# Machine-learning estimates for known or invented materials

an ML model of a learned potential gives amorphous Al54Mg27Si19 oxide a density of 2.75 g cm⁻³.

ML-DFT-HSE06 gives $\mathrm{Mg_{Ga}}$ in AGGS in I-4 (remark: further charges may be stable) an acceptor ionization energy (0/−) of 0.35 eV.